crystal	symmetry	case	method	remark	result
hafnium tin oxynitride glass (Hf$_{0.51}$Sn$_{0.49}$O$_{1.381}$N$_{0.413}$)	-	-	ML-r2SCAN with HSE06's shift	a learned potential made the glass; this method failed a lab check	predicted Tauc gap energy E$_{T}$ 3.0 eV
AgHgBr3	P21/m	-	ML-r2SCAN+U+rVV10	-	formation energy from the elements -0.5 eV/atom
Sc$_{5}$NpAs$_{2}$Se$_{6}$S$_{8}$	C2	arsenic vacancy defect	ML-r2SCAN+rVV10 with HSE06 band edges	further charges may be stable	transition level ε(0/1−) measured from the VBM 0.9 eV
amorphous Al61Li32Si7 oxide	-	-	ML-r2SCAN+rVV10	a learned potential made the glass	tensile modulus 114 GPa